Source of all values: a machine-learned model estimating the named method's output, not calculations or measurements. Some random noise has been added.

The estimated HSE value of the binding energy (positive if bound) for neutral defects for the complex formed by the Ta interstitial and the Li interstitial in cubic Sc₂O₃ is -0.1 eV.
Using estimated HSE, we find that the binding energy Eb (neutral pair from neutral constituents, positive = bound) for the H–Ru complex (H_{Se}–Ru_{i}) in zinc-blende ZnSe (F-43m) is 2.0 eV.
This section concerns a complex of a Ge-on-Zr substitution and a Te-on-O substitution in ZrSiO4 (#141), whose binding energy of the complex (neutral defects, positive = bound) in estimated HSE is about 2.91 eV.
Property: E_bind (neutral defects, positive = bound); system: interstitial Co next to interstitial vanadium in wurtzite AlN (P63mc); estimated HSE value: about 1.65 eV.
Applied to the sodium–nitrogen complex (Na_i–N_P) in 3C-gallium monophosphide, estimated HSE gives the binding energy (positive if they attract) (between neutral defects) as about 0.74 eV.
In the estimated HSE description of the Si<sub>O</sub>-Ta<sub>i</sub> complex in rhombohedral LAO, the complex binding energy (neutral defects, positive means attraction) is about 5.5 eV.
Here the binding energy Eb (neutral defects, positive = bound) for a copper interstitial neighboring a substitutional iron impurity at the aluminum site in alpha-alumina is given by estimated HSE as about 2.16 eV.
Note on interstitial Mn next to interstitial Mn in zinc-blende GaP (F-43m): binding energy Eb for neutral defects (isolated defects minus complex) with estimated HSE is 1.9 eV.
